Q: What does ML-r2SCAN meta-GGA give for Zn2Rh4Au3 [C2/m]?
A: The atomization energy per atom with SOC is 3.96 eV/atom.

Q: What does ML-r2SCAN meta-GGA give for RbOsO4 [I41/a]?
A: The atomization energy per atom with SOC is 4.70 eV/atom.

Q: What does ML-r2SCAN meta-GGA give for ScZr4TiSi4 [P4/m]?
A: The atomization energy per atom with SOC is 5.86 eV/atom.

Task: estimate the ML-r2SCAN meta-GGA result for NiAgIn4 [P4/mmm].
Answer: atomization energy per atom with SOC 2.88 eV/atom

Q: What does ML-r2SCAN meta-GGA give for CuMo5Te8 [F-43m]?
A: The atomization energy per atom with SOC is 3.69 eV/atom.

Task: estimate the ML-r²SCAN+rVV10 result for SbCr2 [I4/mmm].
Answer: atomization energy per atom with SOC 3.27 eV/atom

Q: What does ML-r2SCAN meta-GGA give for Sc3Hf4ZrN8 [C222]?
A: The atomization energy per atom with SOC is 7.08 eV/atom.

Q: What does ML-r2SCAN meta-GGA give for LaPdPtZn [P4/nmm]?
A: The atomization energy per atom with SOC is 4.47 eV/atom.

Q: What does ML-r2SCAN meta-GGA give for Ta3Nb10CrC13 [C2/m]?
A: The atomization energy per atom with SOC is 7.51 eV/atom.

Task: estimate the ML-r²SCAN+rVV10 result for FeTeSe4 [P2/m].
Answer: atomization energy per atom with SOC 3.03 eV/atom

Task: estimate the ML-r²SCAN+rVV10 result for CdIn2GeP4 [I-4].
Answer: atomization energy per atom with SOC 3.31 eV/atom

Task: estimate the ML-r2SCAN meta-GGA result for Sc3Al3Fe2CoRh3 [P3m1].
Answer: atomization energy per atom with SOC 5.05 eV/atom

Q: What does ML-r2SCAN meta-GGA give for LaAu3Ir7 [R-3c]?
A: The atomization energy per atom with SOC is 5.60 eV/atom.

Task: estimate the ML-r2SCAN meta-GGA result for Y2IrAl8 [P4/mmm].
Answer: atomization energy per atom with SOC 4.51 eV/atom

Task: estimate the ML-r2SCAN meta-GGA result for Ca4HfZn5 [P4/mmm].
Answer: atomization energy per atom with SOC 2.39 eV/atom

Q: What does ML-r2SCAN meta-GGA give for NaSc2TaO6 [R3]?
A: The atomization energy per atom with SOC is 6.73 eV/atom.

Q: What does ML-r2SCAN meta-GGA give for Li4PdP2S8 [P-1]?
A: The atomization energy per atom with SOC is 3.61 eV/atom.

Task: estimate the ML-r²SCAN+rVV10 result for MnAt2 [P-3m1].
Answer: atomization energy per atom with SOC 2.35 eV/atom

Task: estimate the ML-r2SCAN meta-GGA result for RhPt3Ba2 [Pmc2_1].
Answer: atomization energy per atom with SOC 4.75 eV/atom

Q: What does ML-r2SCAN meta-GGA give for Ca2Pt2Ga [Immm]?
A: The atomization energy per atom with SOC is 4.44 eV/atom.

Q: What does ML-r2SCAN meta-GGA give for Sc3Os [Fddd]?
A: The atomization energy per atom with SOC is 5.21 eV/atom.

Task: estimate the ML-r2SCAN meta-GGA result for RuAl5Pt2 [Pbam].
Answer: atomization energy per atom with SOC 5.11 eV/atom

Task: estimate the ML-r2SCAN meta-GGA result for V3CrIr2 [Cmmm].
Answer: atomization energy per atom with SOC 5.47 eV/atom

Task: estimate the ML-r2SCAN meta-GGA result for Ca2Au4Ga3Sn [P-4m2].
Answer: atomization energy per atom with SOC 3.55 eV/atom